Provenance: each value below was estimated by a machine-learned model emulating the named method, and none was calculated or measured. Some random noise has been added.

The table lists the estimated r2SCAN+rVV10 relaxed separation energy per unit area for the CuAu(101)-on-C49-type TiSi2(010) interface carrying F impurities at 1.4e15 cm⁻² (remark: this method has passed no lab check, and failed one on pairs that react) as about 0.1 J/m².
Using estimated r2SCAN, we find that the dopant segregation energy (best interface site relative to the semiconductor interior, negative if the interface is preferred) for C on a host lattice site where NbSi2 (CrSi2 type) meets Ge(110) (remark: an idealized interface) is -0.7 eV.
For the complex formed when a single Zn interstitial joins a complex of one vacancy and three B on adjoining lattice sites in Ge, the trapping energy (energy released when the neutral cluster binds one more neutral interstitial) expected from estimated HSE06 is about 4.53 eV.
The estimated r2SCAN result for the work of adhesion (energy per area to part the interface into relaxed surfaces, leaving the impurity where the energy is lower) of molybdenum disilicide-type MoSi2(101) covered first with 3.7 atoms/nm² of O and then with Al(111) (remark: not checked against measurements) is 2.0 J/m2.
For Be occupying one Si site placed at the V5Si3 (relaxed from COD 1539602)-on-SiGe(001) interface (remark: an idealized interface), the minimum segregation energy (interface minus semiconductor interior, at the most favourable site) expected from estimated r2SCAN is -1.0 eV.
As for a defect pair in LaAlO3 (R-3c) with one Ni atom in place of a host La atom next to a single vanadium atom replacing Al, the neutral-pair binding energy (positive when the pair is more stable than its separate neutral parts) with estimated HSE06 comes out at 1.3 eV.
With exchange and correlation described by estimated HSE06, the binding energy (separated minus paired, all defects neutral) for fluorite CeO2 with a single P atom replacing Ce sitting right next to Zr at an interstitial site is about 3.8 eV.
For the neutral complex binding energy of substitutional S next to a substitutional Si atom in Ge, estimated HSE06 yields about 0.44 eV.
In the estimated HSE06 description of Na occupying one Ge site as a nearest neighbour of substitutional Fe on the Si site in SiGe (F-43m), the binding energy (energy released when two neutral defects form a neutral pair) is 1.7 eV.
The short answer is that the estimated HSE06 complex binding energy (sum of the two neutral formation energies minus that of the neutral pair) for the W_Zr substitutional defect and interstitial S in adjacent positions in the Hf0.5Zr0.5O2 in hafnia's polar orthorhombic form, with Hf and Zr in alternate (001) planes lattice is 1.2 eV.
Estimated bulk-to-interface segregation energy for one B atom in place of a host Si atom placed at the Sr-on-Si(111) interface (remark: an idealized interface) (estimated r2SCAN): -0.6 eV.
Turning to a single H interstitial at the interface between Ni3Ge (Cu3Au type) and Si(001) (remark: an idealized interface), the estimated r2SCAN interface segregation energy (lowest-energy interface site minus semiconductor bulk site) amounts to -0.7 eV.
With exchange and correlation described by estimated r2SCAN, the segregation energy per atom (most stable interface position minus a position inside the semiconductor) for an interstitial B atom at the boundary between Si(110) and a film of Mo (remark: an idealized interface) is -3.80 eV.
Estimated HSE06 pairing energy (isolated neutral defects minus neutral pair, positive if bound) for interstitial Au paired with a single Nb atom replacing Hf at nearest-neighbour distance in polar orthorhombic HfO2: 3.6 eV.
According to estimated r2SCAN+rVV10, the work of separation after relaxation for the Au(111)/Si-ended La2SiO5(010) (X1 oxyorthosilicate structure) stack with 7.3 Cl atoms per square nanometre between the layers (remark: this method failed a lab check: a work of adhesion's change between two substrates) equals 0.9 J/m2.
For the first-neighbour pair formed by a single W interstitial and interstitial Pt in Si, the estimated HSE06 pair binding energy (neutral charge states, negative if unbound) is 1.2 eV.
Our estimated r2SCAN+rVV10 estimate of the relaxed separation energy per unit area for the Y(0001)-on-Mo-ended CuAl2-type Mo2B(001) interface carrying 6.5 atoms of P per square nanometre (remark: this method has passed no lab check, and failed one on pairs that react) is 3.0 J/m2.
Q: What is the estimated r2SCAN best-site segregation energy (interface minus semiconductor interior) for an interface between amorphous Hf0.7Al0.3O1.59N0.18 and SiGe(001) containing Ti at an interstitial site (remark: an idealized interface; a learned potential made the glass)? A: -0.80 eV.
